Estimates for ideal, clean interfaces

Crystal  Theory  Remark  Result
Al(111) on TiSi2(001) (C49 structure)  estimated r2SCAN+rVV10  this method has passed no lab check, and failed one on pairs that react  ideal work of separation (W$_{sep}$) 2.08 J/m^2
Dy(0001) [P6$_3$/mmc] on top of WTe$_2$(001) [Pmn2$_1$]  estimated r2SCAN+rVV10  -  separation work 1.73 J/m^2
DyH$_2$(110) [Fm$\bar{3}$m] on top of Ba$_2$ZrS$_4$(001) [I4/mmm]  estimated r2SCAN+rVV10  this method failed a lab check: work of separation  separation work 0.88 J/m^2
Be(0001) coating on C(111) (diamond type)  estimated r2SCAN+rVV10  this method failed its lab check  ideal work of separation (W$_{sep}$) 0.95 J/m^2
V$_2$C(010) [Pbcn] on top of Ni$_2$In$_3$(0001) [P$\bar{3}$m1]  estimated r2SCAN+rVV10  -  separation work 2.6 J/m^2
R-3 ZnTiO3(10-14) grown on Fm-3m Cs2PtCl6(110)  estimated r2SCAN+rVV10  -  separation work 0.34 J/m^2
Ba$_5$Nb$_4$O$_{15}$(0001) [P$\bar{3}$m1] on top of AgAlS$_2$(103) [I$\bar{4}$2d]  estimated r2SCAN+rVV10  -  separation work 0.62 J/m^2
P6/mmm ScB2(0001) on Pm-3n Nb3Te(110)  estimated r2SCAN+rVV10  -  separation work 7.31 J/m^2